Estimates, from a fitted model

compound | ML-estimated refraction index
NaBrO2 = 1.67
K₃ClO = 1.59
SnH₂ = 2.35
RbScTe₂O₂₀H₂₄ (Pa-3, cubic) = 1.55
Pr₂Sc₂MoO₉ = 2.17
Cl₃H₄PZn = 1.69
ErV0.95Sb0.05O4 (I41/amd) = 2.02
Gd₂Tc₂O₇ (Fd-3m, cubic) = 2.55
CuNa₄Ba₂(ClO₂)₂ (P4mm, tetragonal) = 1.75
C2NTe2Cl3 = 2.14
Si3BAgO8 = 1.63
Ca₂CrBrN₄ = 2.36
Na₄SnH₂₈Se₄O₁₄ = 1.64
(SiH₄)₂PdCl₄ = 1.70
Cs₂BaH₁₂S₂O₁₄ = 1.49
BiBr0.95Cl0.05O = 2.44
Na₆Li₈Se₅O₂₂ = 1.57
LiYAlF6 = 1.42
N₂H₈TeF₆ = 1.53
Cr2Ga4O9 = 2.07
NdH7Se2O11 = 1.60
Na₂PtCl₆ (Fm-3m, cubic) = 1.81
Sm2Ge2O7 (P41) = 1.91
Rb2GeCl6 = 1.67
KAlSeO₄ (Imma, orthorhombic) = 1.63
Cd₀.₈₅Zn₀.₁₅Te = 2.75
Sr6P2PtCl2O12 = 1.74
Cs₄AlF₇ = 1.46
Hg₀.₉Mg₀.₁S = 2.76
Cs₉Li₃SiO₈ = 1.80
Pb0.552Cd0.2457Ca0.0273Sr0.175F2 (Fm-3m) = 1.67
Hf₃O₄ = 2.65